According to ML-DFT-HSE06, SrGaTiN₃ (P2₁, monoclinic) has an estimated E_gap of 3.5 eV.